Calculated results with some random noise added

At the approximate DFT-HSE06 level, a copper–aluminum defect pair (Cu_i–Al_Hf) in baddeleyite-type HfO2 (remark: the host may rearrange around Al_Hf(+1)) shows a pairing energy (isolated defects minus complex) for Fermi level at the host's own trapped hole's level of 0.95 eV.